{"compound": "AgSc5Se4S4", "space_group": "No. 111", "method": "ML-r²SCAN", "vibrational free energy (1000 K) [meV/atom]": -378}
{"compound": "Sr2AlZrSi2O9F", "space_group": "P1", "method": "ML-r²SCAN", "vibrational free energy (1000 K) [meV/atom]": -186}
{"compound": "SrScIO6", "space_group": "No. 149", "method": "ML-r²SCAN", "vibrational free energy (1000 K) [meV/atom]": -212}
{"compound": "Sr3MnMoPtO9", "space_group": "No. 6", "method": "ML-r²SCAN", "vibrational free energy (1000 K) [meV/atom]": -264}